# Neural-network predictions (not first-principles results)

Q: What does ML-r²SCAN give for Ca2Pr3Sn5Pd (space group #162)?
A: The plasma frequency ω_p is 2.1 eV.

Q: What does ML-r²SCAN give for Mg2Pt7Au (space group P4/mmm)?
A: The plasma frequency ω_p is 5.1 eV.